Estimated by a model fitted to DFT

When AlSb(110) (F-43m) with a Li(100) (Im-3m) overlayer is calculated with surrogate r²SCAN+rVV10 (remark: this method failed a lab check: work of separation), the separation work is 1.46 J/m2.

When Ta(110) (Im-3m) with a Pd$_{3}$Sn(110) (Pm-3m) overlayer is calculated with surrogate r²SCAN+rVV10, the separation work is 4.37 J/m2.

We ran surrogate r²SCAN+rVV10 on P42/mnm TiO2(110) on P-3m1 Tm2O2S(0001) and found that its separation work is 0.89 J/m2.

When PtCoO$_{2}$(0001) (R-3m) with a SmRh(110) (Pm-3m) overlayer is calculated with surrogate r²SCAN+rVV10, the separation work is 5.12 J/m2.

When YOF(0001) (R-3m) with a HoRh(100) (Pm-3m) overlayer is calculated with surrogate r²SCAN+rVV10 (remark: this method failed a lab check: work of separation), the separation work is 0.9 J/m2.

We ran surrogate r²SCAN+rVV10 on ScPt$_{3}$(111) (Pm-3m) with a LaZn$_{5}$(0001) (P6/mmm) overlayer and found that its separation work is 3.71 J/m2.

When R-3m PtCoO2(0001) on Pm-3n Mo3Si(110) is calculated with surrogate r²SCAN+rVV10, the separation work is 6.15 J/m2.

When P4132 Mo3Al2C(110) on Fd-3m Ag2MoO4(110) is calculated with surrogate r²SCAN+rVV10 (remark: this method failed a lab check: work of separation), the separation work is 2.52 J/m2.